Product: Cd2BaF2(SeO3)2
ML-estimated band gap E_g: 3.84 eV
Product: K1.85Li0.15O6SnTl2
ML-estimated band gap E_g: 2.39 eV
Product: PtSe
ML-estimated band gap E_g: 0.67 eV
Product: CuGaS0.12Se1.88
ML-estimated band gap E_g: 1.61 eV